Surrogate-model predictions

ZrTe2 (0001)/MgAl2C2 (0001); estimated r2SCAN+rVV10 (remark: this method failed a lab check: work of separation); work of separation (WoS) 0.61 J/m^2
ZnSe (110)/Pr2O2S (0001); estimated r2SCAN+rVV10; work of separation (WoS) 0.5 J/m^2